Machine-learning estimates for possibly hypothetical materials (not simulated directly)

compound  method  remark  estimated Tauc gap [eV]
S36As33Sb17In14 glass  ML-r2SCAN with HSE06's shift  a learned potential made the glass; this method failed a lab check  0.8
Si0.61Hf0.39O0.92N0.72 glass  ML-r2SCAN with HSE06's shift  a learned potential made the glass; this method failed a lab check  4.1
Al2O3–TeO2–Ta2O5–ZrO2 glass (28.8 mol% Al2O3, 41.7 mol% TeO2, 15.1 mol% Ta2O5, 14.4 mol% ZrO2)  ML-r2SCAN with HSE06's shift  a learned potential made the glass; this method failed a lab check  4.2
amorphous Zn76La24 oxide  ML-r2SCAN with HSE06's shift  a learned potential made the glass; this method failed a lab check  3.0